{"compound": "Mg2ScGe", "space_group": "P4/mmm", "method": "ML-r²SCAN", "Debye temp. [K]": 458}
{"compound": "PaTh2P4", "space_group": "I-42d", "method": "ML-r²SCAN", "Young's modulus (Y) [GPa]": 146}
{"compound": "TaNi2N3", "space_group": "Cm", "method": "ML-r²SCAN", "largest longitudinal piezoelectric voltage constant [mV m/N]": 41}
{"compound": "RhCr4V4", "space_group": "I4/mmm", "method": "ML-r²SCAN", "absorptive part of the interband relative permittivity at 1.5 eV": 33.4}